Surrogate-model predictions for possibly hypothetical materials (not simulated directly).

[ML-r²SCAN+rVV10 with HSE06 band edges] KHg₂AlTe₄ (potassium mercury aluminum telluride) (#23), Te-on-Hg antisite (TeHg) (remark: further charges may be stable): transition level above valence band (+1/0) = 0.4 eV